Output of a DFT surrogate for possibly hypothetical materials (not simulated directly):

1. SrLaZnSbO6 [P-1], O_i center: ML-r2SCAN with HSE06 band edges (remark: further charges may be stable) transition level above valence band (+1/0) 0.80 eV
2. ZnGeAs2 [I-42d], Ge on Zn's site: ML-HSE06 (remark: further charges may be stable) transition level above valence band (+1/0) 1.00 eV
3. ScGa3S6 [R3], S_i center: ML-DD-RSH-CAM (remark: further charges may be stable) transition level above valence band (+1/0) 0.93 eV
4. NaCu(SO4)2 [C2/m], Mg_Cu center: ML-r2SCAN with HSE06 band edges (remark: further charges may be stable) transition level above valence band (+1/0) 0.38 eV
5. Ca3SiO [Pnma], O vacancy: ML-r2SCAN+rVV10 with HSE06 band edges (remark: further charges may be stable) transition level above valence band (+1/0) 0.19 eV
6. Ti2Ag2GaSb [I-42d], Ga vacancy: ML-r2SCAN with HSE06 band edges (remark: further charges may be stable) transition level above valence band (+1/0) 0.43 eV
7. CdP2 [Pna2_1], O_P center: ML-HSE06 (remark: further charges may be stable) transition level above valence band (+1/0) 1.06 eV
8. GeSe2 [Fdd2], Ir_Ge center: ML-HSE06 (remark: further charges may be stable) transition level above valence band (+1/0) 0.76 eV
9. AgCd2AlTe4 [I-42m], Sr_Ag center: ML-HSE06 (remark: further charges may be stable) transition level above valence band (+1/0) 1.83 eV
10. HfSe2 [P-3m1], Hf_i center: ML-HSE06 (remark: further charges may be stable) transition level above valence band (+1/0) 1.15 eV
11. Mg2GeO4 [Fd-3m], As on Ge's site: ML-r2SCAN with HSE06 band edges (remark: further charges may be stable) transition level above valence band (+1/0) 3.97 eV
12. orthorhombic Ru2Sn3, vanadium substituting for Sn: ML-HSE06 (remark: further charges may be stable) transition level above valence band (+1/0) 0.10 eV
13. PtBr2Cl2 [Cmmm], H_i center: ML-HSE06 (remark: further charges may be stable) transition level above valence band (+1/0) 1.01 eV
14. ordered Hf0.75Ti0.25O2 [I-42m], Nb_Hf center: ML-HSE06 (remark: further charges may be stable) transition level above valence band (+1/0) 3.84 eV
15. InTiPSe5 [C2/m], Ti_i center: ML-r2SCAN+rVV10 with HSE06 band edges (remark: further charges may be stable) transition level above valence band (+1/0) 0.85 eV
16. Mg2Ge3O8 [C2/m], Fe_Mg center: ML-r2SCAN with HSE06 band edges (remark: further charges may be stable) transition level above valence band (+1/0) 3.22 eV